Approximate values from a learned model for known or invented materials (not simulated directly).

We ran an ML model of a dielectric-dependent hybrid+SOC on β-Al0.75In0.25GaO3/β-Al1.25In0.25Ga0.5O3 on β-Ga2O3(−201) (remark: this method failed a lab check) and found that its electron barrier from the first layer into the second is 0.26 eV.
When the junction between Ba0.5Sr0.5Sn0.5Ti0.5O3 and BaxCa1−xTiO3 (x = 0.5), strained to SrTiO3 (001) is calculated with an ML model of a dielectric-dependent hybrid+SOC (remark: this method failed a lab check), the electron barrier from the first layer into the second is -1.34 eV.
We ran an ML model of a dielectric-dependent hybrid+SOC on the junction between CaSnO3 and KNbxSb1−xO3 (x = 0.5), strained to KTaO3 (001) (remark: this method failed a lab check) and found that its electron barrier from the first layer into the second is 0.03 eV.
We ran an ML model of a dielectric-dependent hybrid+SOC on the junction between LaScxLu1−xO3 (x = 0.75) and LaAlxY1−xO3 (x = 0.75), strained to La0.5Y0.5ScO3 (001) (remark: this method failed a lab check) and found that its electron barrier from the first layer into the second is -0.07 eV.
We ran an ML model of a dielectric-dependent hybrid+SOC on Ca0.5Pb0.5SnO3/La0.5Y0.5LuO3 on YLuO3(001) (remark: this method failed a lab check) and found that its electron barrier from the first layer into the second is 3.17 eV.
When SrZr0.75Hf0.25O3/NaNb0.75Sb0.25O3 on SrTiO3(001) is calculated with an ML model of a dielectric-dependent hybrid+SOC (remark: this method failed a lab check), the electron barrier from the first layer into the second is -2.17 eV.
When the junction between K0.5Na0.5Ta0.25Nb0.75O3 and K0.5Ag0.5Ta0.25Sb0.75O3, strained to PrScO3 (001) is calculated with an ML model of a dielectric-dependent hybrid+SOC (remark: this method failed a lab check), the electron barrier from the first layer into the second is -0.46 eV.
We ran an ML model of a dielectric-dependent hybrid+SOC on AgTaO3/Ba0.5Ca0.5ZrO3 on Ba0.5Ca0.5ZrO3(001) (remark: this method failed a lab check) and found that its electron barrier from the first layer into the second is 1.46 eV.
We ran an ML model of a dielectric-dependent hybrid+SOC on the junction between LaGaxLu1−xO3 (x = 0.5) and CaxPb1−xZrO3 (x = 0.5), strained to SrTiO3 (001) (remark: this method failed a lab check) and found that its electron barrier from the first layer into the second is -1.57 eV.
We ran an ML model of a dielectric-dependent hybrid+SOC on the junction between SrTiO3 and PbSnxTi1−xO3 (x = 0.5), strained to BaTiO3 (001) (remark: this method failed a lab check) and found that its electron barrier from the first layer into the second is 0.35 eV.
We ran an ML model of a dielectric-dependent hybrid+SOC on the junction between KTaxNb1−xO3 (x = 0.75) and NaSbO3, strained to NdScO3 (001) (remark: this method failed a lab check) and found that its electron barrier from the first layer into the second is -1.07 eV.
When the junction between β-AlInxGa1−xO3 (x = 0.25) and β-(AlxGa1−x)2O3 (x = 0.75), strained to β-AlGaO3 (−201) is calculated with an ML model of a dielectric-dependent hybrid+SOC (remark: this method failed a lab check), the electron barrier from the first layer into the second is 0.66 eV.
We ran an ML model of a dielectric-dependent hybrid+SOC on the junction between β-Al0.5In0.25Ga1.25O3 and β-Al1.5In0.25Ga0.25O3, strained to β-Al1.5Ga0.5O3 (010) (remark: this method failed a lab check) and found that its electron barrier from the first layer into the second is 0.80 eV.
When YInO3/PbSnO3 on SmInO3(001) is calculated with an ML model of a dielectric-dependent hybrid+SOC (remark: this method failed a lab check), the electron barrier from the first layer into the second is -1.26 eV.
We ran an ML model of a dielectric-dependent hybrid+SOC on the junction between SrHfxTi1−xO3 (x = 0.75) and SrTixGe1−xO3 (x = 0.25), strained to Ba0.5Sr0.5Zr0.75Sn0.25O3 (001) (remark: this method failed a lab check) and found that its electron barrier from the first layer into the second is -0.97 eV.
We ran an ML model of a dielectric-dependent hybrid+SOC on the junction between LaInO3 and Sr0.5Ca0.5Zr0.75Ti0.25O3, strained to BiGaO3 (001) (remark: this method failed a lab check) and found that its electron barrier from the first layer into the second is -0.73 eV.